Estimates from a network trained on simulations for possibly hypothetical materials

According to ML-r2SCAN, tetragonal Hf1 Mg1 N2 (space group I4<sub>1</sub>/amd, #141) (temperature: 300 K) has a heat-capacity-weighted anharmonic phonon linewidth as a percentage of frequency of 2.0.
According to ML-r2SCAN+U, monoclinic Cr1 Na1 O6 Po2 (space group C2/c, #15) (temperature: 300 K) has a heat-capacity-weighted anharmonic phonon linewidth as a percentage of frequency of 3.0.
At the ML-r2SCAN level, AuCrO2 (space group P63/mmc) (at 300 K) shows a heat-capacity-weighted anharmonic phonon linewidth as a percentage of frequency of 0.6.
According to ML-r2SCAN, monoclinic Na2 O6 Si2 Zn1 (space group C2/c, #15) (temperature: 300 K) has a heat-capacity-weighted anharmonic phonon linewidth as a percentage of frequency of 3.6.